Within ML-r2SCAN meta-GGA, Sr3Rh2 [P4/mbm, #127] is found to have a lowest-energy plasmon of 6.7 eV.
Ca3La4Ir15Au2 [P1, #1] was studied in ML-r2SCAN meta-GGA, where its lowest unscreened intraband plasma energy over electric-field directions equals 1.70 eV.
Within ML-r2SCAN meta-GGA, Ag2GaAlS4 [Pmn21, #31] (temp. 300 K) is found to have a median mean free path (MFP) of heat-conducting phonons of 18.8 nm.
Within ML-DD-r2SCANH with spin-orbit coupling, Ca2SnO4 [Pbam] is found to have a lowest direct band-to-band transition energy minus band gap in DD-r2SCANH of 0.091 eV.
Within ML-r2SCAN meta-GGA, Ca3Fe2RhAl3 [P-62m, #189] is found to have a spectral width of the hyperbolic regime of 0.000 eV.
Within ML-r2SCAN meta-GGA, ZrReGa [Pnma, #62] is found to have a visible light transmittance of a 10 nm film of 20.1 %.
CrNi9Si2 [P4/mmm, #123] was studied in ML-r2SCAN meta-GGA, where its spin polarization at EF equals 58 %.
Co3RhO [Cmcm, #63] was studied in ML-r2SCAN meta-GGA, where its absorption cross section per unit volume of a small sphere in water from 700 to 1350 nm equals 3.91 μm²/μm³.